Estimates for ideal, clean interfaces

P6/mmm YbSi2(11-20) on P4/mmm MnPd(101) / ML-predicted r²SCAN+rVV10 / work of separation 2.69 J m⁻²
Cr(100) grown on VIr₃(100) / ML-predicted r²SCAN+rVV10 / work of separation 4.81 J m⁻²
Pt(100) grown on CuSe₂(001) / ML-predicted r²SCAN+rVV10 / work of separation 2.64 J m⁻²
β-W(110) grown on V₃Sb(110) / ML-predicted r²SCAN+rVV10 / work of separation 6.52 J m⁻²
Mo₂N(100) grown on FeCo(110) / ML-predicted r²SCAN+rVV10 / work of separation 3.88 J m⁻²
Ba₂PbO₄(110) grown on TiO₂(110) (P4₂/mnm) / ML-predicted r²SCAN+rVV10 / work of separation 1.62 J m⁻²
Pm-3n Mo3Si(100) on R-3 La4Ti3O12(10-14) / ML-predicted r²SCAN+rVV10 (remark: this method failed a lab check: work of separation) / work of separation 1.46 J m⁻²
TiH₂(101) grown on Zn₂PN₃(100) / ML-predicted r²SCAN+rVV10 (remark: this method failed a lab check: work of separation) / work of separation 1.53 J m⁻²
Fm-3m PtIn2(110) on Pnma TiSi(210) / ML-predicted r²SCAN+rVV10 / work of separation 1.99 J m⁻²
ZrOS(110) grown on BaO(100) / ML-predicted r²SCAN+rVV10 / work of separation 0.95 J m⁻²
TaO₂(100) grown on BiO₂(100) / ML-predicted r²SCAN+rVV10 (remark: this method failed a lab check: work of separation) / work of separation 2.54 J m⁻²
C2/m Gd3BiO3(100) on F-43m AlAs(110) / ML-predicted r²SCAN+rVV10 / work of separation 1.44 J m⁻²
P63/mmc Ti2InN(0001) on P-3m1 Ni2In3(01-11) / ML-predicted r²SCAN+rVV10 / work of separation 3.33 J m⁻²
BeTe(110) grown on BaAu₂P₄(001) / ML-predicted r²SCAN+rVV10 / work of separation 0.55 J m⁻²
MgSiN₂(010) grown on InF₃(101̄4) / ML-predicted r²SCAN+rVV10 / work of separation 2.64 J m⁻²
Pnma YF3(010) on I-42m Cu2HgGeS4(110) / ML-predicted r²SCAN+rVV10 / work of separation 0.26 J m⁻²
NdS(100) grown on ZnGa₂Se₄(001) / ML-predicted r²SCAN+rVV10 (remark: this method failed a lab check: work of separation) / work of separation 1.47 J m⁻²
Fe₃Al₂Si₄(001) grown on CaBr₂(100) / ML-predicted r²SCAN+rVV10 (remark: this method failed a lab check: work of separation) / work of separation 0.54 J m⁻²
Ni₃Sn₄(001) grown on TbMg(100) / ML-predicted r²SCAN+rVV10 / work of separation 2.78 J m⁻²
LaSF(001) grown on LaOS(111) / ML-predicted r²SCAN+rVV10 / work of separation 0.56 J m⁻²
LiGa(100) grown on In₄Te₃(010) / ML-predicted r²SCAN+rVV10 (remark: this method failed a lab check: work of separation) / work of separation 0.61 J m⁻²
Cu(111)–Ta-terminated Ta₂B(001) (CuAl2 type) interface / ML-predicted r²SCAN+rVV10 (remark: this method has passed no lab check, and failed one on pairs that react) / work of separation 4.12 J m⁻²
TaP(001) grown on TlBiTe₂(011̄2) / ML-predicted r²SCAN+rVV10 (remark: this method failed a lab check: work of separation) / work of separation 2.57 J m⁻²
Tl(0001)–LaOCl(001) (matlockite type) interface / ML-predicted r²SCAN+rVV10 (remark: this method failed a lab check: a work of adhesion's change between two substrates) / work of separation 0.34 J m⁻²